Surrogate-model predictions

Q: What does ML-estimated r2SCAN+rVV10 give for Pb (111) on top of VB (111) (remark: this method has passed no lab check, and failed one on pairs that react)?
A: The interface separation energy is 1.72 J/m².

Q: What does ML-estimated r2SCAN+rVV10 give for a face-centered cubic Pt (110)/pyrite CuS2 (110) junction?
A: The work of separation per unit area is 2.55 J/m².